Machine-learning estimates, not calculations

Formula; Space group; System; Method; Remark; Result
zinc-blende ZnTe; -; complex of the Mn-on-Zn substitution and an empty Te lattice site at nearest-neighbour separation; ML-estimated HSE06; -; pair binding energy for a Fermi level at mid-gap 0.7 eV
rutile SnO2; -; nearest-neighbour configuration of the Ca-on-Sn substitution and Te substituting for O; ML-estimated HSE06; shallow levels aren't counted; E(+2/0) − E_VBM 1.69 eV
InP; F-43m; substitutional Cd on the In sublattice diffusing with a In vacancy with charge -4, zinc-blende; estimated HSE06; -; migration enthalpy 1.87 eV
h-BN; -; nearest-neighbor pair of Fe substituting for B and B on the N site; estimated HSE06; -; binding energy for B_N(-2) + Fe_B(-1) → B_N–Fe_B(-3) -0.13 eV
C; Fd-3m; Mg-on-C substitution and one Cl atom in an interstitial position on neighbouring sites; ML-predicted HSE06; -; binding energy for Mg_C(+1) + Cl_i(+1) → Mg_C–Cl_i(+2) 2.82 eV
θ-Al2O3; C2/m; Ga_Al substitution beside substitutional chlorine on the oxygen sublattice; surrogate HSE06; -; charge-neutral pair binding energy 0.51 eV
4H-SiC; -; Si on C's site next to Zn on Si's site; surrogate HSE06; shallow levels aren't counted; -1/-2 level, VBM-referenced 2.11 eV
2H-WSe2; P63/mmc; nearest-neighbour configuration of Mg substituting for W and an interstitial H atom; surrogate HSE06; -; binding energy (positive if they attract) (Fermi level at mid-gap) 1.25 eV
polar orthorhombic HfO2; Pca21; Re on Hf's site next to Ta on Hf's site; ML-predicted HSE06; shallow levels aren't counted; (-6/-8) level measured from the valence band maximum 5.8 eV
wurtzite GaN; -; nearest-neighbor pair of an extra, interstitial gallium atom and substitutional tungsten on the gallium sublattice; ML-estimated HSE06; shallow levels aren't counted; position of the +1/0 level above the VBM 2.79 eV
hexagonal La2O3; P-3m1; single Sn atom replacing La in the first coordination shell of Sn on the La sublattice; surrogate HSE06; -; binding energy (positive if they attract) (Sn_La(-3) + Sn_La(-3) → Sn_La–Sn_La(-6)) -0.55 eV
SiO2; P3221; Br(i) with charge -1, α-quartz; ML-r2SCAN; -; diffusion barrier 0.25 eV
c-Si; -; interstitial Si adjacent to an interstitial F atom; ML-estimated HSE06; -; binding energy for F_i(+1) + Si_i(0) → F_i–Si_i(+1) 1.98 eV
wurtzite AlN; -; first-neighbour pair formed by Mn at an interstitial site and a single Al vacancy; ML-HSE06; -; binding energy (positive if they attract) (v_Al(-1) + Mn_i(+1) → v_Al–Mn_i(0)) 5.16 eV
HfZrO4; Pc; first-neighbour pair formed by one Fe atom in place of a host Zr atom and an extra N atom between lattice sites, an ordered alloy; ML-predicted HSE06; -; binding energy (positive if they attract) (Fe_Zr(-3) + N_i(-1) → Fe_Zr–N_i(-4)) -0.05 eV
wurtzite ZnO; -; Cl_O substitutional defect and interstitial Zn on neighbouring sites; ML-predicted HSE06; -; energy released by the reaction Cl_O(+1) + Zn_i(+2) → Cl_O–Zn_i(+3) -1.07 eV
Co; -; S_Co–V_Co complex, hcp; ML-estimated r2SCAN; -; rate-limiting migration barrier 0.81 eV
In0.5Ga0.5As, with In and Ga in alternate (001) planes (the real alloy is mostly random); -; cadmium at an indium site next to hafnium at an indium site; estimated HSE06; -; binding energy evaluated at mid-gap 0.28 eV
germanium; -; 0 state of the P interstitial; ML-HSE06; -; diffusion barrier 0.46 eV
monoclinic ZrO2; -; As_O-Si_Zr complex; estimated HSE06; -; neutral-state association energy 1.69 eV
BeO; -; interstitial Cr atoms in charge state +1, wurtzite; ML-estimated r2SCAN; -; migration enthalpy 1.25 eV